Estimates from a network trained on simulations for possibly hypothetical materials (not calculations).

Compound & Functional & Remark & Average bond distance [angstrom] \\
\hline
Te$_{0.53}$Nb$_{0.38}$S$_{0.09}$ glass & ML-r²SCAN+rVV10 & a learned potential made the glass & 2.684 \\
Fe$_{0.79}$Co$_{0.14}$Ni$_{0.07}$ glass & ML-DFT (r2SCAN) & a learned potential made the glass & 2.567 \\
lanthanum silicon magnesium oxynitride glass (Si/(La+Si+Mg) = 0.32, Mg/(La+Si+Mg) = 0.12, N/(N+O) = 0.48) & ML-r²SCAN+rVV10 & a learned potential made the glass & 2.298 \\
amorphous Zr74P26 & ML-DFT (r2SCAN) & a learned potential made the glass & 3.067 \\
Sn$_{0.8}$Ge$_{0.18}$Zn$_{0.02}$O$_{1.98}$ glass & ML-r²SCAN+rVV10 & a learned potential made the glass & 2.031 \\
amorphous W61Fe22Ge17 & ML-DFT (r2SCAN) & a learned potential made the glass & 2.771 \\
Ta$_{0.63}$Hf$_{0.24}$Al$_{0.13}$O$_{2.25}$ glass & ML-r²SCAN+rVV10 & a learned potential made the glass & 1.984 \\
Zr$_{0.8}$Y$_{0.1}$Hf$_{0.1}$O$_{1.95}$ glass & ML-r²SCAN+rVV10 & a learned potential made the glass & 2.149 \\
amorphous Zr75Sb25 oxide & ML-r²SCAN+rVV10 & a learned potential made the glass & 2.117 \\
amorphous Fe50P25B25 & ML-DFT (r2SCAN) & a learned potential made the glass & 2.347 \\
Ta$_{0.87}$Hf$_{0.13}$O$_{2.43}$ glass & ML-r²SCAN+rVV10 & a learned potential made the glass & 1.978 \\
amorphous Si87B13 oxynitride with 8% N & ML-r²SCAN+rVV10 & a learned potential made the glass & 1.605 \\
silicon lanthanum oxynitride glass (La/(Si+La) = 0.05, N/(N+O) = 0.51) & ML-r²SCAN+rVV10 & a learned potential made the glass & 1.765 \\
Fe$_{0.89}$P$_{0.06}$B$_{0.05}$ glass & ML-DFT (r2SCAN) & a learned potential made the glass & 2.556 \\
amorphous Al45Cu38Nb17 oxide & ML-r²SCAN+rVV10 & a learned potential made the glass & 1.932 \\
aluminum oxynitride glass (N/(N+O) = 0.42) & ML-r²SCAN+rVV10 & a learned potential made the glass & 1.844 \\
Fe$_{0.59}$B$_{0.26}$Ta$_{0.15}$ glass & ML-DFT (r2SCAN) & a learned potential made the glass & 2.500 \\
boron-hydrogen glass (78 at.% B and 22 at.% H, 3.190 g/cm3) & ML-r²SCAN+rVV10 & a learned potential made the glass & 1.711 \\
amorphous Ni70Nb24Mo6 & ML-DFT (r2SCAN) & a learned potential made the glass & 2.606 \\
aluminum titanium tellurium oxynitride glass (Ti/(Al+Ti+Te) = 0.38, Te/(Al+Ti+Te) = 0.16, N/(N+O) = 0.42) & ML-r²SCAN+rVV10 & a learned potential made the glass & 1.954 \\
amorphous Ge95Co5 oxide & ML-r²SCAN+rVV10 & a learned potential made the glass & 1.759 \\
Bi$_{0.73}$Zr$_{0.14}$Pb$_{0.13}$O$_{1.5}$ glass & ML-r²SCAN+rVV10 & a learned potential made the glass & 2.253 \\
amorphous Nb68Si18W14 & ML-DFT (r2SCAN) & a learned potential made the glass & 2.946 \\
H$_{0.65}$Ti$_{0.35}$ glass (2.322 g/cm3) & ML-r²SCAN+rVV10 & a learned potential made the glass & 2.027 \\